Surrogate-model predictions

## Pd3P2S8(0001)/BaTe(100)
estimated r2SCAN+rVV10 results
work per unit area to separate the interface into two free surfaces: 0.15 J m⁻²

## WB2(0001)/Na2S(111)
estimated r2SCAN+rVV10 results
remark: this method failed a lab check: work of separation
work per unit area to separate the interface into two free surfaces: 1.09 J m⁻²

## Ti2N(210)/SnF3(111)
estimated r2SCAN+rVV10 results
remark: this method failed a lab check: work of separation
work per unit area to separate the interface into two free surfaces: 3.19 J m⁻²

## Cs2GeF6(110)/AgGaSe2(101)
estimated r2SCAN+rVV10 results
work per unit area to separate the interface into two free surfaces: 0.22 J m⁻²

## I41/a SrMoO4(001) on Pbca PdS2(001)
estimated r2SCAN+rVV10 results
work per unit area to separate the interface into two free surfaces: 0.48 J m⁻²

## Ta2O5(100) (B-type pentoxide structure)–La(111) interface
estimated r2SCAN+rVV10 results
remark: this method failed a lab check: a work of adhesion's change between two substrates
reversible work per unit area to separate the interface into two free surfaces: 1.7 J m⁻²

## Nb2C(201)/Tb(0001)
estimated r2SCAN+rVV10 results
work per unit area to separate the interface into two free surfaces: 3.68 J m⁻²

## Pnma Cr3C(010) on Fm-3m YH2(110)
estimated r2SCAN+rVV10 results
work per unit area to separate the interface into two free surfaces: 2.69 J m⁻²